Estimated by a model fitted to DFT

compound, functional, remark, result
Fd-3m LaMg2(100) on R32 Ni3Se2(10-11), ML-predicted r2SCAN+rVV10, -, work of separation (WoS) 2.46 J/m2
cubic LuNiSb(110) deposited on cubic NaF(100), ML-predicted r2SCAN+rVV10, -, work of separation (WoS) 0.66 J/m2
orthorhombic VB(010) deposited on hexagonal ZrNi3(10-10), ML-predicted r2SCAN+rVV10, -, work of separation (WoS) 5.13 J/m2
rhombohedral BaTiO3(11-20) deposited on rock-salt CdO(100), ML-predicted r2SCAN+rVV10, -, work of separation (WoS) 0.91 J/m2
I-42d AgGaTe2(101) on R-3m SnSb2Te4(0001), ML-predicted r2SCAN+rVV10, -, work of separation (WoS) 0.23 J/m2
B-ended NbB2(0001) covered by Sn(100), ML-predicted r2SCAN+rVV10, "this method has passed no lab check, and failed one on pairs that react", interfacial cleavage energy 1.63 J/m2
monoclinic TaTe2(20-1) deposited on cubic CoSi2(111), ML-predicted r2SCAN+rVV10, -, work of separation (WoS) 0.67 J/m2
rhombohedral LiPb(10-11) deposited on orthorhombic ZnGeN2(100), ML-predicted r2SCAN+rVV10, this method failed a lab check: work of separation, work of separation (WoS) 1.92 J/m2
I-42d CuAlTe2(110) on Cmc21 BaMgF4(010), ML-predicted r2SCAN+rVV10, -, work of separation (WoS) 0.52 J/m2
hexagonal Zr3Al3C5(0001) deposited on bcc Ta(110), ML-predicted r2SCAN+rVV10, -, work of separation (WoS) 3.45 J/m2
orthorhombic Pd2B(010) deposited on orthorhombic V2B3(111), ML-predicted r2SCAN+rVV10, -, work of separation (WoS) 3.2 J/m2
hexagonal Cr2AlC(10-10) deposited on hexagonal HfB2(0001), ML-predicted r2SCAN+rVV10, -, work of separation (WoS) 3.39 J/m2
hexagonal ScTe(10-10) deposited on zinc-blende BeTe(111)B, ML-predicted r2SCAN+rVV10, this method failed a lab check: work of separation, work of separation (WoS) 0.24 J/m2
cubic Pd3Sn(111) deposited on SiO2(101) (I-42d), ML-predicted r2SCAN+rVV10, this method failed a lab check: work of separation, work of separation (WoS) 1.82 J/m2
tetragonal Nb5Se4(110) deposited on 1T-PdTe2(0001), ML-predicted r2SCAN+rVV10, -, work of separation (WoS) 0.73 J/m2
tetragonal MnF2(100) deposited on cubic InSb(110), ML-predicted r2SCAN+rVV10, -, work of separation (WoS) 0.51 J/m2
orthorhombic PtO2(110) deposited on PbFCl-type BaHCl(001), ML-predicted r2SCAN+rVV10, -, work of separation (WoS) 0.96 J/m2
Fm-3m Yb(111) on I4/mmm TiH2(101), ML-predicted r2SCAN+rVV10, -, work of separation (WoS) 1.57 J/m2
Pm-3m SmRh(111) on P42/mnm MoO2(100), ML-predicted r2SCAN+rVV10, -, work of separation (WoS) 2.61 J/m2
tetragonal Pd4S(100) deposited on D03 Fe3Al(110), ML-predicted r2SCAN+rVV10, -, work of separation (WoS) 4.06 J/m2
P63/mmc Ti2InN(0001) on C2/m Ga4GeO8(001), ML-predicted r2SCAN+rVV10, this method failed a lab check: work of separation, work of separation (WoS) 4.37 J/m2
R-3m As(0001) on P4/mmm NbRu(111), ML-predicted r2SCAN+rVV10, -, work of separation (WoS) 2.52 J/m2
LaPO4(010) covered by CuZn(110), ML-predicted r2SCAN+rVV10, this method failed a lab check: a work of adhesion's change between two substrates, interfacial cleavage energy 0.51 J/m2
Sb(0001) on PbO(001) (litharge structure), ML-predicted r2SCAN+rVV10, this method failed a lab check: a work of adhesion's change between two substrates, interfacial cleavage energy 0.29 J/m2
cubic AuZn(110) deposited on L10 NbIr(101), ML-predicted r2SCAN+rVV10, -, work of separation (WoS) 3.21 J/m2
Pnma NiGe(101) on Pm-3m LaMg(110), ML-predicted r2SCAN+rVV10, -, work of separation (WoS) 2.71 J/m2
cubic Li2Se(110) deposited on monoclinic BaBiO3(111), ML-predicted r2SCAN+rVV10, -, work of separation (WoS) 0.96 J/m2
bcc Mo(100) deposited on rhombohedral NaScO2(0001), ML-predicted r2SCAN+rVV10, this method failed a lab check: work of separation, work of separation (WoS) 0.49 J/m2
cubic RuAl(100) deposited on MAX-phase V2GaC(0001), ML-predicted r2SCAN+rVV10, -, work of separation (WoS) 6.1 J/m2
NaTl-type LiGa(111) deposited on tetragonal NbPd3(101), ML-predicted r2SCAN+rVV10, -, work of separation (WoS) 2.71 J/m2
orthorhombic PtO2(010) deposited on rhombohedral IrF3(10-11), ML-predicted r2SCAN+rVV10, -, work of separation (WoS) 1.28 J/m2
MoSi2(101) covered by TiN(001), ML-predicted r2SCAN+rVV10, "this method has passed no lab check, and failed one on pairs that react", interfacial cleavage energy 1.89 J/m2